ML estimates for materials that may not exist (not simulated directly)

When melt-quenched amorphous ZrYHfOx (Zr:Y:Hf = 37:33:30) is calculated with ML-r2SCAN+rVV10 (remark: a learned potential made the glass), the formation energy is -3.77 eV/atom. When melt-quenched amorphous SnAlInBiOx (Sn:Al:In:Bi = 38:29:17:16) is calculated with ML-r2SCAN+rVV10 (remark: a learned potential made the glass), the formation energy is -2.14 eV/atom. We ran ML-r2SCAN+rVV10 on amorphous Al59Ni24La17 oxide (remark: a learned potential made the glass) and found that its formation energy is -3.06 eV/atom. When amorphous Te86Hf14 oxide is calculated with ML-r2SCAN+rVV10 (remark: a learned potential made the glass), the formation energy is -1.45 eV/atom. We ran ML-r2SCAN+rVV10 on amorphous Bi42B23La22Zr13 oxynitride with 31% N (remark: a learned potential made the glass) and found that its formation energy is -2.04 eV/atom. We ran ML-r2SCAN+rVV10 on melt-quenched amorphous Si–Te–Se (14 at.% Si, 52 at.% Te and 34 at.% Se) (remark: a learned potential made the glass) and found that its formation energy is -0.07 eV/atom. When amorphous Ta42Hf27Te21Si10 oxide is calculated with ML-r2SCAN+rVV10 (remark: a learned potential made the glass), the formation energy is -2.81 eV/atom. When melt-quenched amorphous Zr-Ti-O-N (cation ratio Zr:Ti = 52:48, N/(N+O) = 0.05) is calculated with ML-r2SCAN+rVV10 (remark: a learned potential made the glass), the formation energy is -3.39 eV/atom. When melt-quenched amorphous Mo–Si–H (84 at.% Mo, 12 at.% Si and 4 at.% H, 2.542 g/cc) is calculated with ML-r2SCAN+rVV10 (remark: a learned potential made the glass), the formation energy is 0.31 eV/atom. When melt-quenched amorphous AlZrYOx (Al:Zr:Y = 41:40:19) is calculated with ML-r2SCAN+rVV10 (remark: a learned potential made the glass), the formation energy is -3.54 eV/atom. We ran ML-r2SCAN+rVV10 on melt-quenched amorphous ZnGeInSiOx (Zn:Ge:In:Si = 39:27:18:16) (remark: a learned potential made the glass) and found that its formation energy is -1.92 eV/atom. We ran ML-r2SCAN+rVV10 on melt-quenched amorphous HfSrOx (Hf:Sr = 67:33) (remark: a learned potential made the glass) and found that its formation energy is -3.63 eV/atom.